{"compound": "amorphous Si38Ta32Sc20Al10 oxynitride with 23% N", "method": "ML-HSE06", "remark": "a learned potential made the glass", "predicted gap with tail states [eV]": 3.89}
{"compound": "K2SiWO6", "space_group": "R3", "system": "neutral O vacancy, O-rich", "method": "ML-HSE06", "formation energy [eV]": 4.98}
{"compound": "Si0.37Ta0.32Al0.31O2.005 glass", "method": "ML-r²SCAN", "remark": "a learned potential made the glass", "formation energy [eV/atom]": -2.97}
{"compound": "In0.0625Ga0.9375P0.5625Sb0.4375/ZnSe interface on AlAs0.1875P0.8125(001)", "method": "ML-HSE06 + SOC", "remark": "this method failed a lab check", "hole barrier from the first layer into the second [eV]": 1.37}
{"compound": "rhombohedral Sc2CdTe4", "space_group": "R-3m, No. 166", "method": "ML-r2SCAN+rVV10", "hole mass [m_e]": 0.52}
{"compound": "CaTi/amorphous Al2O3 gate stack", "method": "ML-r²SCAN", "remark": "a learned potential made the glass; this method failed a lab check", "effective work function [eV]": 3.27}
{"compound": "hexagonal Sr4Ta2O9", "space_group": "P6_3/m, No. 176", "system": "Re at the Ta position (Re_{Ta}), at the chemical potential limit most favorable to the defect", "method": "ML-r2SCAN with HSE06 band edges", "remark": "further charges may be stable", "formation energy with Fermi level in mid gap [eV]": 0.40}
{"compound": "bcc Cr", "system": "silver dissolved at low concentration", "method": "ML-r²SCAN", "heat of solution from its element [eV]": 1.91}
{"compound": "ZrS3 monolayer on a Co (0001) electrode", "method": "ML-r2SCAN+rVV10 with HSE06 band edges", "remark": "this method failed a lab check", "electron barrier [eV]": 0.16}
{"compound": "orthorhombic Sc2WN4", "space_group": "Immm, No. 71", "system": "(310) surface plane", "method": "ML-r²SCAN", "ionization energy [eV]": 4.77}
{"compound": "Cu2Mg3S5", "space_group": "Cmc21", "method": "ML-r2SCAN+rVV10", "predicted band gap [eV]": 0.00}
{"compound": "monoclinic Ta3NbGa10Au2", "space_group": "C2/m, No. 12", "method": "ML-r²SCAN", "formation energy [eV per atom]": -0.21}
{"compound": "triclinic Ag16SnTh7O24", "space_group": "P1, No. 1", "system": "(111) surface plane", "method": "ML-r²SCAN", "surface energy [J/m²]": 0.75}
{"compound": "amorphous As79Sr21 oxide", "method": "ML-r²SCAN", "remark": "a learned potential made the glass", "predicted gap with tail states [eV]": 3.21}
{"compound": "TiCoAl", "space_group": "Pnma", "system": "(001) surface", "method": "an ML model of the study of adsorption in HSE06+D4 (starting from r2SCAN+rVV10's structures)", "adsorption energy of H by HSE06+D4 [eV]": -0.93}
{"compound": "tetragonal As6P4O25", "space_group": "P-42_1m, No. 113", "method": "ML-HSE06", "formation energy [eV per atom]": -1.52}